# Properties predicted by machine learning for known or invented materials (not calculations)

Ir(111) on N-ended Ta2N(11−21) (ε-Fe2N structure) was studied in ML-r²SCAN+rVV10 (remark: this method failed a lab check), where its separation work equals 3.33 J/m^2.
the TiO2-ended cubic perovskite-type SrTiO₃(001)–Ir(111) interface was studied in ML-r²SCAN+rVV10 (remark: this method failed a lab check), where its separation work equals 1.50 J/m^2.
the β-YF3-type YF₃(111)–Ag(111) interface was studied in ML-r²SCAN+rVV10 (remark: this method failed a lab check), where its separation work equals 0.47 J/m^2.
Within ML-r²SCAN+rVV10, the Sn-ended 211 MAX-type Zr₂SnC(0001)–Pb(111) interface (remark: this method failed a lab check) is found to have a separation work of 1.26 J/m^2.
Within ML-r²SCAN+rVV10, the rhombohedral MoB2-type MoB₂(101̄4)–W(110) interface (remark: this method failed a lab check) is found to have a separation work of 4.76 J/m^2.
Ir(001) on Al2SiO5(001) (andalusite structure) was studied in ML-r²SCAN+rVV10 (remark: this method failed a lab check), where its separation work equals 1.18 J/m^2.
the MnP-type PdSi(011)–K(110) interface was studied in ML-r²SCAN+rVV10 (remark: this method failed a lab check), where its separation work equals 1.33 J/m^2.
the Ti-ended 211 MAX-type Ti₂AlN(0001)–Ir(001) interface was studied in ML-r²SCAN+rVV10 (remark: this method failed a lab check), where its separation work equals 6.59 J/m^2.
the anti-rutile-type Ti₂N(110)–Pt(001) interface was studied in ML-r²SCAN+rVV10 (remark: this method failed a lab check), where its separation work equals 4.96 J/m^2.
the rock salt-type MgO(001)–Rh(001) interface was studied in ML-r²SCAN+rVV10 (remark: this method failed a lab check), where its separation work equals 1.10 J/m^2.
Cu3Au(111) on LaScO3(100) (orthorhombic perovskite structure) was studied in ML-r²SCAN+rVV10 (remark: this method failed a lab check), where its separation work equals 1.12 J/m^2.
the matlockite-type LaOBr(001)–Fe(110) interface was studied in ML-r²SCAN+rVV10 (remark: this method failed a lab check), where its separation work equals 0.55 J/m^2.
Pd(111) on MgTiO3(10−14) (ilmenite structure) was studied in ML-r²SCAN+rVV10 (remark: this method failed a lab check), where its separation work equals 1.09 J/m^2.
the CrB-type YSi(010)–Y(0001) interface was studied in ML-r²SCAN+rVV10 (remark: this method failed a lab check), where its separation work equals 1.99 J/m^2.
the lithiophosphate-type Li₃PO₄(110)–Zn(0001) interface was studied in ML-r²SCAN+rVV10 (remark: this method failed a lab check), where its separation work equals 0.38 J/m^2.
Within ML-r²SCAN+rVV10, the thortveitite-type Y₂Si₂O₇(110)–Au(001) interface (remark: this method failed a lab check) is found to have a separation work of 0.77 J/m^2.
the Pb-ended tetragonal perovskite-type PbTiO₃(100)–Y(0001) interface was studied in ML-r²SCAN+rVV10 (remark: this method failed a lab check), where its separation work equals 1.80 J/m^2.
Within ML-r²SCAN+rVV10, Ru(0001) on Sr-ended SrVO3(001) (cubic perovskite structure) (remark: this method failed a lab check) is found to have a separation work of 1.14 J/m^2.
the orthorhombic perovskite-type YAlO₃(100)–Sn(100) interface was studied in ML-r²SCAN+rVV10 (remark: this method failed a lab check), where its separation work equals 0.74 J/m^2.
the rock salt-type ZrN(001)–Cu₃Au(111) interface was studied in ML-r²SCAN+rVV10 (remark: this method failed a lab check), where its separation work equals 2.39 J/m^2.
the rock salt-type ZrN(001)–Zn(0001) interface was studied in ML-r²SCAN+rVV10 (remark: this method failed a lab check), where its separation work equals 1.61 J/m^2.
Within ML-r²SCAN+rVV10, the B-ended CuAl2-type Ta₂B(001)–Nb(110) interface (remark: this method failed a lab check) is found to have a separation work of 5.17 J/m^2.
Within ML-r²SCAN+rVV10, the baryte-type BaSO₄(001)–Ca(111) interface (remark: this method failed a lab check) is found to have a separation work of 0.56 J/m^2.
Within ML-r²SCAN+rVV10, the B-type pentoxide-type Ta₂O₅(111)–Na(110) interface (remark: this method failed a lab check) is found to have a separation work of 0.99 J/m^2.